formula	symmetry	case	functional	remark	result
Cmcm KCuO2(010) on R-3m Sb2Te3(0001)	-	-	ML-r2SCAN+rVV10	this method failed a lab check	ideal work of separation (W_sep) 0.18 J m-2
ScCd6Hg2Ge2BiTe14	R3	-	ML-DFT-r2SCAN	-	electronic dielectric constant 10.2
1L-α-In2Se3 (octahedral In down)/Pd(110) interface	-	-	ML-r2SCAN+rVV10 with HSE06 band edges	this method failed a lab check	electron Schottky barrier -0.22 eV
VFeSi	I41/amd	(211) surface	ML-DFT-r2SCAN	-	γ_surf 2.37 J m-2
Sr2PtIn	Cmcm	-	ML-r2SCAN+rVV10	-	bulk modulus B0 39.6 GPa
MgZnSeS	R3m	N on S's site	ML-DD-RSH-CAM	further charges may be stable	(+/0) CTL above the VBM 0.31 eV
Y0.9Be0.1O1.24N0.14/GaN	-	-	ML-r2SCAN with hybrid band edges	a learned potential made the glass; this method failed a lab check	ΔEc (insulator relative to the semiconductor) 1.32 eV
Cr2W3O12 (11-20)	R-3	-	ML-r2SCAN+rVV10	-	IP 7.36 eV
ZnGaIO6	P-31c	-	ML-DFT-r2SCAN	-	CBM effective mass 0.31 m_0
BaNiSn	P21/c	Ni migration by the vacancy mechanism, path: the easiest	ML-r2SCAN on a learned potential's paths	-	activation barrier for hopping 1.39 eV
ZnInSiP3	Cm	-	ML-r2SCAN+rVV10	without LO-TO splitting	highest optical phonon frequency at Γ 485 cm^-1
magnesium orthotitanate (Mg2TiO4)	Pnma	-	ML-r2SCAN0	-	electronic dielectric constant 3.01
silicon (Si)	P63/mmc	point defect Al_Si	ML-DD-RSH-CAM	further charges may be stable	(0/-) CTL above the VBM 0.02 eV
Ni(111) coating on LaB6(111)	-	-	ML-r2SCAN+rVV10	this method failed a lab check	separation work 2.85 J m-2
Ca2MgAs2	Cmc21	Sc on Mg's site	ML-DFT-HSE06	further charges may be stable	(+/0) CTL above the VBM 1.75 eV
DyHf4Hg5	Cmmm	-	ML-DFT (LDA)	-	bulk modulus B0 116 GPa